Estimates for ideal, clean interfaces

Crystal & Theory & Remark & Ideal work of separation [J/m2] \\
\hline
pyrite-type PtAs$_2$(110) deposited on cubic GeTe(110) & ML-r2SCAN+rVV10 & - & 1.33 \\
I4/mcm Zr2Si(001) on Fm-3m Al(100) & ML-r2SCAN+rVV10 & - & 3.54 \\
monoclinic ZrTe$_3$(10$\bar{1}$) deposited on rhombohedral BiFeO$_3$(11$\bar{2}$0) & ML-r2SCAN+rVV10 & this method failed a lab check: work of separation & 1.02 \\
Fm-3m VN(100) on Fm-3m Li2Se(110) & ML-r2SCAN+rVV10 & this method failed a lab check: work of separation & 0.74 \\
cubic V$_3$Si(111) deposited on tetragonal BaHI(001) & ML-r2SCAN+rVV10 & this method failed a lab check: work of separation & 0.59 \\
trigonal Pr$_2$O$_2$Se(01$\bar{1}$1) deposited on orthorhombic LaAsTe(001) & ML-r2SCAN+rVV10 & - & 1.03 \\
trigonal CaI$_2$(0001) deposited on rhombohedral LaAlO$_3$(01$\bar{1}$2) & ML-r2SCAN+rVV10 & - & 0.29 \\
hexagonal Ti$_2$InN(0001) deposited on cubic Laves phase ZrW$_2$(110) & ML-r2SCAN+rVV10 & - & 4.45 \\